# Estimates from a network trained on simulations for materials that may not exist

YMg11Zn (C2/m) by ML-r2SCAN -> K0 44 GPa